Estimates only: a machine-learned model predicted what each named method would give, and no value below is a calculation or measurement. Some random noise has been added.

In this work, the interfacial work of separation (both surfaces relaxed, impurity retained by the one that binds it more strongly) for the Ca (111)/TiSi (210) junction incorporating 9.6 atoms/nm² of titanium (remark: this method has passed no lab check, and failed one on pairs that react) at the ML-predicted r²SCAN+rVV10 level is 1.8 J m⁻².
Entry for the Ru (0001)/α-cristobalite-structured SiO2 (101) boundary decorated with 6.1 carbon atoms per square nanometre (remark: not checked against measurements): ML-predicted r²SCAN work of adhesion (energy per area to part the interface into relaxed surfaces, leaving the impurity where the energy is lower) = 0.2 J m⁻².
Note that the ML-predicted r²SCAN impurity-modified work of separation for the Ti (0001)/NbO (110) interface with chlorine at 4.0 atoms per nm² (remark: not checked against measurements) is about 2.3 J m⁻².
If ML-predicted r²SCAN+rVV10 is used for the Nb (110)/LaScO3 (010) junction incorporating 9.2 atoms/nm² of chlorine (remark: this method failed a lab check: a work of adhesion's change between two substrates), the resulting relaxed work of separation (impurity left on the energetically preferred surface) is 0.7 J m⁻².
Note that the ML-predicted r²SCAN relaxed work of separation for the Cu (111)-on-Ti-terminated TiB2 (0001) interface carrying 0.15 ML of fluorine (remark: not checked against measurements) is 2.41 J m⁻².
This section concerns the Ag (001)/tungsten carbide-structured TaN (10-10) boundary decorated with 4.3 hydrogen atoms per square nanometre (remark: not checked against measurements), whose work of separation in ML-predicted r²SCAN is 0.2 J m⁻².
As for Cd (0001) on B-terminated ScB2 (11-21) with 11.9 chlorine atoms per square nanometre trapped beneath the film (remark: this method has passed no lab check, and failed one on pairs that react), the relaxed work of separation (cost per unit area of detaching the film, with the impurity on the more favourable face) with ML-predicted r²SCAN+rVV10 comes out at about 1.20 J m⁻².
As for the Ru (0001)-on-Hf-terminated HfB2 (0001) interface carrying oxygen at 0.33 monolayer coverage (remark: this method has passed no lab check, and failed one on pairs that react), the interfacial work of separation (both surfaces relaxed, impurity retained by the one that binds it more strongly) with ML-predicted r²SCAN+rVV10 comes out at 2.50 J m⁻².
What does ML-predicted r²SCAN give for the relaxed separation work (lower of the values for leaving the impurity on the film or on the substrate) of Mg (0001) on Sc2O3 (110) with an amount of oxygen equivalent to 1 ML where the two meet (remark: not checked against measurements)? about 1.4 J m⁻².
Next is Tl (0001) in contact with TaN-terminated ε-TaN-structured TaN (11-21) across an interface containing 1.9 magnesium atoms per square nanometre (remark: not checked against measurements), where ML-predicted r²SCAN puts the relaxed work of separation at 1.1 J m⁻².
